Estimated by a model fitted to DFT

- monoclinic hafnia, N–Ag complex (N_{i}–Ag_{Hf}): ML-estimated HSE06 complex binding energy ((Ag_{Hf}–N_{i})^0 from Ag_{Hf}^2- + N_{i}^2+, positive = bound) 2.66 eV
- wurtzite ZnO (space group P63mc), Sn on Zn's site next to interstitial Cl: ML-predicted HSE06 complex binding energy (E_F = E_v + E_g/2, positive = bound) -1.05 eV
- HfZrO4 (space group Pc), In on Zr's site next to Sc on Zr's site, an ordered alloy: estimated HSE06 complex binding energy (Fermi level at the host's own trapped hole's level, positive = bound) 0.72 eV
- beta-silicon nitride (space group P6_3/m, #176), C–C complex (C_{i}–C_{N}): estimated HSE06 complex binding energy ((C_{N}–C_{i})^0 from C_{N}^- + C_{i}^+, positive = bound) 2.58 eV